Properties predicted by machine learning (not first-principles results).

We ran ML-r2SCAN meta-GGA on Ir1 Na4 O4 (I4/m, no. 87) and found that its pressure coefficient of the band gap dE_g/dP is -16 meV/GPa.